(10-1) Li2BeSiS4 surface (space group P-1), from the bulk band edges
functional: ML-r²SCAN
ionization energy: 6.2 eV

Ca2Ga2Al (space group P-3)
functional: ML-r²SCAN
bulk modulus: 48 GPa

β-(Al0.125Ga0.875)2O3/β-Ga2O3 heterojunction (substrate: β-Al1.25In0.5Ga0.25O3(001))
functional: an ML model of a dielectric-dependent hybrid+SOC
remark: this method failed a lab check
hole barrier from the first layer into the second: 0.0 eV

Zn0.76In0.13W0.11O1.285 glass
functional: ML-r²SCAN+rVV10
remark: a learned potential made the glass
formation energy: -1.7 eV/atom